Rough figures, taken from calculations and perturbed at random

GaN, nearest-neighbor Be(i)–Mg(Ga) pair; approximate HSE; binding energy (positive if they attract) (between neutral defects) 4.15 eV
4H-SiC [P63mc], B on C's site next to interstitial H; approximate HSE; binding energy (positive if they attract) (B_C(-1) + H_i(+1) → B_C–H_i(0)) 1.92 eV
α-Al2O3 [R-3c], C on O's site next to Ge on Al's site; approximate HSE; binding energy (positive if they attract) (C_O(0) + Ge_Al(+1) → C_O–Ge_Al(+1)) 0.92 eV
α-quartz SiO2, nearest-neighbor N(O)–N(O) pair; approximate HSE; binding energy (positive if they attract) (N_O(-1) + N_O(0) → N_O–N_O(-1)) 0.77 eV
diamond cubic Si [Fd-3m], Al on Si's site next to interstitial Si; approximate HSE (remark: Al_Si–Si_i(+2) has rearranged away from the named sites); binding energy (positive if they attract) (Al_Si(-1) + Si_i(+2) + h⁺ → Al_Si–Si_i(+2)) 2.4 eV
ordered Hf0.5Zr0.5O2 [Pc], nearest-neighbor Ga(Hf)–F(O) pair, ordered arrangement of the alloy atoms; approximate HSE; binding energy (positive if they attract) (F_O(+1) + Ga_Hf(-1) → F_O–Ga_Hf(0)) 0.28 eV
GaAs, nearest-neighbor Ga(As)–Ga(As) pair; approximate HSE; binding energy (positive if they attract) (Ga_As(-1) + Ga_As(0) → Ga_As–Ga_As(-1)) 0.65 eV
β-Si3N4 [P63/m], B on Si's site next to C on N's site; approximate HSE; binding energy (positive if they attract) (B_Si(-1) + C_N(-1) → B_Si–C_N(-2)) -0.98 eV